Approximate values from a learned model for materials that may not exist

ML-HSE06 + SOC gives the interface of InGaP (81.25% In) with ZnMgSe (93.75% Zn), coherently strained to (001)-oriented InP (remark: this method failed a lab check) a barrier height for holes going from In0.8125Ga0.1875P to Zn0.9375Mg0.0625Se of 0.36 eV.

an ML model of a dielectric-dependent hybrid + SOC gives the interface of BiYO3 with Sr0.5Ca0.5Sn0.25Ti0.75O3, coherently strained to (001)-oriented PbSnO3 (remark: this method failed a lab check) a barrier height for holes going from BiYO3 to Sr0.5Ca0.5Sn0.25Ti0.75O3 of 0.99 eV.

ML-DFT (r2SCAN) gives the (107) surface of Ba2PtBi5 (I4mm) a surface energy γ of 0.36 J/m².

ML-evGW0 gives BaCa2Al6C3S6 (#164) an estimated E_g of 2.32 eV.

an ML model of a dielectric-dependent hybrid + SOC gives β-Al0.5In0.5GaO3/β-Al0.75Ga1.25O3 on β-AlIn0.25Ga0.75O3(001) (remark: this method failed a lab check) a barrier height for electrons going from β-Al0.5In0.5GaO3 to β-Al0.75Ga1.25O3 of 0.71 eV.

ML-DFT (r2SCAN) predicts that HgBe3S4 (#215) has a direction-averaged phonon thermal conductivity of the isotopically pure crystal at room temperature from the Boltzmann transport equation with r2SCAN of 9.2 W m-1 K-1.

ML-DFT (r2SCAN) predicts that amorphous SiO2/HfO2 with a mixed-oxide dipole layer (75% Po, 25% Zr) (remark: a learned potential made the glass; this method failed a lab check; the HfO2 is largely crystalline) has a ΔV_th of -0.782 V.

ML-r²SCAN+rVV10 predicts that P-6m2 NbN(10-10) on P-3m1 Ti2O(01-11) (remark: this method failed a lab check) has an interface separation energy of 3.98 J/m².